Estimates from a network trained on simulations for materials that may not exist (not first-principles results).

SnAu2CaS4 (space group I222, No. 23), 300 K by ML-r2SCAN+rVV10 -> phonon thermal conductivity of the isotopically pure crystal 1.10 W/(m·K)
Ga25CdP25S (space group R3, No. 146), temperature: 300 by ML-r²SCAN -> isotopically pure average lattice thermal conductivity at 300 K (r2SCAN, BTE) 39 W/(m·K)
BiMg2LiTe4 (space group I-42m, No. 121) by ML-r2SCAN+rVV10 -> isotopically pure average lattice thermal conductivity at 300 K (r2SCAN, BTE) 1.89 W/(m·K)
RbGaGe4Se10 (space group P-1), at 300 K by ML-r2SCAN+rVV10 -> phonon thermal conductivity of the isotopically pure crystal 0.37 W/(m·K)
KCuFeP2O8 (space group P2_1/c, No. 14), 300 K by ML-r2SCAN+U -> phonon thermal conductivity of the isotopically pure crystal 1.99 W/(m·K)
AlZn2SiPSe4 (space group C222, No. 21), 300 K by ML-r2SCAN+rVV10 -> phonon thermal conductivity of the isotopically pure crystal 11.1 W/(m·K)
PbVP2O8 (space group C2/m, No. 12), 300 K by ML-r2SCAN+U -> phonon thermal conductivity of the isotopically pure crystal 2.40 W/(m·K)
Bi3SbTe6 (space group R3m, No. 160) by ML-r²SCAN -> isotopically pure average lattice thermal conductivity at 300 K (r2SCAN, BTE) 1.16 W/(m·K)
Ag2GeS3 (space group Cmc2_1, No. 36), 300 K by ML-r²SCAN -> phonon thermal conductivity of the isotopically pure crystal 0.45 W/(m·K)
GeSb2Se6 (space group P2_1/m, No. 11) by ML-r2SCAN+rVV10 -> isotopically pure average lattice thermal conductivity at 300 K (r2SCAN, BTE) 1.44 W/(m·K)
BeGaAsS (space group Pca21), temperature: 300 by ML-r²SCAN -> isotopically pure average lattice thermal conductivity at 300 K (r2SCAN, BTE) 26.9 W/(m·K)
Bi2NiS5 (space group P-1) by ML-r²SCAN -> isotopically pure average lattice thermal conductivity at 300 K (r2SCAN, BTE) 1.42 W/(m·K)
Sc2CaSrO5 (space group P2_1/m, No. 11), 300 K by ML-r²SCAN -> phonon thermal conductivity of the isotopically pure crystal 4.4 W/(m·K)
RaSr5O6 (space group C2/m, No. 12) by ML-r²SCAN -> isotopically pure average lattice thermal conductivity at 300 K (r2SCAN, BTE) 3.3 W/(m·K)
ordered Na0.5Li0.5ScZnO3 (space group P-1, No. 2), temperature: 300 by ML-r²SCAN -> isotopically pure average lattice thermal conductivity at 300 K (r2SCAN, BTE) 4.5 W/(m·K)
V7ZnO16 (space group P-4, No. 81), 300 K by ML-r²SCAN -> phonon thermal conductivity of the isotopically pure crystal 2.72 W/(m·K)